Calculated results with some random noise added

Crystal & Symmetry & Case & Theory & Remark & Result \\
\hline
InGaZnO4 (IGZO) & P2/m & pair made of a vacant indium site and aluminum substituting for gallium, ordered alloy & approximate hybrid DFT (HSE06) & the host may rearrange around Al_Ga–v_In(0); Al_Ga–v_In can rearrange into a lower defect; the host may rearrange around v_In(0) & binding energy (positive if they attract) (Fermi level at the valence band's top) -0.59 eV \\
wurtzite GaN & P63mc & B on Ga's site next to B on Ga's site & approximate hybrid DFT (HSE06) & - & binding energy (positive if they attract) (between neutral defects) -0.25 eV \\
diamond cubic silicon & - & pair made of hydrogen at an interstitial site and a substitutional indium atom & approximate hybrid DFT (HSE06) & - & binding energy (positive if they attract) (between neutral defects) 1.78 eV \\
alpha-quartz germanium dioxide & P3121 & pair made of hydrogen at an interstitial site and a vacant oxygen site & approximate hybrid DFT (HSE06) & v_O–H_i(+3) may not be converged & binding energy (positive if they attract) (v_O(+2) + H_i(+1) → v_O–H_i(+3)) -0.68 eV \\